Approximate values: calculated results with some random noise added.

Checked the approximate HSE06 metastable (0/-) acceptor level below the conduction band for a Nb_Hf-N_i pair in baddeleyite-type HfO2 (remark: Nb_Hf–N_i can rearrange into a lower defect) and got about 1.42 eV.
[approximate r²SCAN] The (2+/+) double donor level above the valence band for O on C's site next to S on C's site in 4H-SiC (P63mc) is about 2.4 eV.
With the approximate r2SCAN+rVV10 functional, the work of separation W_sep for the palladium(111)/V-terminated vanadium aluminum carbide (0001) interface (remark: this method failed its lab check) works out to 5.9 J m-2.
Going by approximate r2SCAN+rVV10 with HSE06 band edges, the valence-band edge of GeSe above that of MoSi2N4 for a MoSi2N4/germanium selenide van der Waals heterostructure (remark: this method failed a lab check: barrier for holes) should be about 0.62 eV.
Turning to a PtSeTe/WTeSe van der Waals heterostructure, the approximate r2SCAN+rVV10 with HSE06 band edges conduction-band edge of PtSeTe above that of WTeSe amounts to about 0.2 eV.
The table lists the approximate HSE06+SOC valence-band edge of InAs0.75Sb0.25 above that of In0.4375Ga0.5625Sb for the interface of InAs1−xSbx (x = 0.25) with InxGa1−xSb (x = 0.4375), strained to In0.5Ga0.5Sb (001) (remark: a layer has next to no gap) as about -0.37 eV.
For interstitial arsenic diffusion in β-Ga2O3 (5+ charge state) (remark: r2SCAN's barrier changed by +0.31 eV from the smaller supercell to the larger, so it may not be converged in the cell's size; In r2SCAN a form with the displaced host atom further from the guest, or the host further rearranged, lies up to 0.4 eV below the lowest compact form), the migration barrier along [0 0 1] expected from approximate r²SCAN is about 1.6 eV.
Modelling a gallium(II) sulfide/tin monosulfide van der Waals heterostructure with approximate r2SCAN+rVV10 with HSE06 band edges, one finds that the conduction-band edge of GaS above that of SnS is about -0.11 eV.
For beryllium occupying Ge or Si lattice sites at the interface of Si0.75Ge0.25 on (001)-oriented silicon (1.69×10¹⁴/cm²) (remark: the alloy is an ordered stand-in), the relative energy when substituting for Si in the first Si0.75Ge0.25 atomic layer (main interface site = 0) at the approximate HSE06 level of theory is about 0.14 eV.
For the binding energy (positive = bound) for E_F at the CBM for a Cl_Te-Na_Cd pair in sphalerite-type CdTe, the approximate HSE06 value is 0.71 eV.
The approximate HSE06 result for the (2+/0) transition level above the valence band of a S_As-Se_As pair in zinc-blende GaAs (F-43m) (remark: the host may rearrange around S_As–Se_As(0)) is 0.9 eV.
In this work, the segregation energy relative to the bulk for Ga for Si in plane 2 (site 3, with 2 Ge and 2 Si as neighbours) at a contact of amorphous Ti0.50(Si,Ge)0.50 on Si0.5Ge0.5, wide sample 6 at the approximate r2SCAN (VASP, relaxed) level is about -0.52 eV.
Here the ΔE_seg (Si0.75Ge0.25 bulk → interface) for beryllium occupying Ge or Si lattice sites at the interface of Si0.75Ge0.25 on (001)-oriented silicon (1.69×10¹⁴/cm²) (remark: the alloy is an ordered stand-in) is given by approximate HSE06 as about 0.14 eV.
Estimated E_seg per defect for a (11-22) grain boundary in Ru with C in hole 2 and C in hole 3 (approximate r2SCAN (Ansatz, relaxing)): about -0.82 eV.
